A machine-learned model estimated all of the following values to approximate the stated functional; they are not calculations or measurements. Some random noise has been added.

As for the W(110)/B-type pentoxide-type Nb2O5(111) interface with 6.9 atoms of F per square nanometre (remark: not checked against measurements), the relaxed separation energy per unit area with ML-r2SCAN comes out at 0.44 J/m2.
We report the ML-r2SCAN relaxed separation energy per unit area for CuPd(110)/rutile-type RuO2(100) with 3.1 atoms of Al per square nanometre between film and substrate (remark: not checked against measurements) as 1.4 J/m2.
Within ML-r2SCAN+rVV10, the interfacial work of separation for Ag(111) bonded to B-ended aluminium diboride-type TaB2(0001) with F impurities at 1.0e15 cm⁻² in between (remark: this method has passed no lab check, and failed one on pairs that react) comes to 0.6 J/m².
If ML-r2SCAN is used for Pt(001)/GaPO4(01-12) (berlinite structure) with O at 6.7 atoms per nm² between film and substrate (remark: not checked against measurements), the resulting work of separation (relaxed, with the impurity staying on whichever surface gives the lower energy) is about 0.2 J/m2.
For the film-substrate work of separation (including relaxation, with the impurity remaining on the surface where it is more stable) for Au(001) on GeO2(100) (rutile structure) with F impurities at 1.1e15 cm⁻² where the two meet (remark: not checked against measurements), the ML-r2SCAN value is about 0.5 J/m2.
ML-r2SCAN+rVV10 | Pt(111) bonded to Al2SiO5(101) (andalusite structure) with an amount of H equivalent to 0.92 ML in between (remark: this method failed a lab check: a work of adhesion's change between two substrates) | relaxed separation work | 0.5 J/m2
In this work, the work of adhesion (energy per area to part the interface into relaxed surfaces, leaving the impurity where the energy is lower) for Ti-ended aluminium diboride-type TiB2(0001) coated with NiAl(110), with an amount of B equivalent to 0.44 ML at the boundary (remark: this method has passed no lab check, and failed one on pairs that react) at the ML-r2SCAN+rVV10 level is about 4.3 J/m2.
